Estimated by a model fitted to DFT

ML-HSE06 predicts that P on Al's site next to interstitial Na in corundum (Al2O3) (remark: shallow levels aren't counted) has a transition level above valence band (-1/-3) of 6.84 eV.